However they are worded, all statements below give machine-learned estimates of the named method's results, not calculations or measurements. Some random noise has been added.

The segregation energy that ML-predicted r²SCAN assigns to NiGe on Ge (100) with an interstitial manganese atom at the interface (remark: an idealized interface) is about -2.2 eV.
ML-predicted r²SCAN film-substrate work of separation (including relaxation, with the impurity remaining on the surface where it is more stable) for an interface holding a sheet density of 1.3e15 chlorine atoms per cm² between RuAl (110) and W-terminated WC (0001) (remark: not checked against measurements): 1.3 J m⁻².
With the ML-predicted HSE functional, the pair binding energy (isolated defects minus complex) for neutral pair from neutral constituents for the F-Te pair (F_Si–Te_Si) in diamond cubic Si works out to about 2.6 eV.
We consider a Mg atom occupying a Ga lattice site neighboring an Y atom occupying a Ga lattice site in monoclinic gallia, for which the ML-predicted HSE binding energy (positive if they attract) (between neutral defects) is 0.83 eV.
In ML-predicted r²SCAN, the bulk-to-interface segregation energy associated with bismuth on a host lattice site at the buried interface of NiGe-covered SiGe (110) (remark: an idealized interface) is about -1.8 eV.
The table lists the ML-predicted r²SCAN interface segregation energy (lowest-energy interface site minus semiconductor bulk site) for a single scandium interstitial sitting between the PtGe2 film and the Si (100) surface (remark: an idealized interface) as -3.23 eV.
The entry for a dopant-vacancy complex of composition SeB3V in Si records the ML-predicted HSE total neutral-cluster binding energy as about 5.0 eV.
The ML-predicted r²SCAN value of the interfacial dopant segregation energy for an interstitial zinc atom in the interfacial region of Y2In/SiGe (100) (remark: an idealized interface) is -2.23 eV.
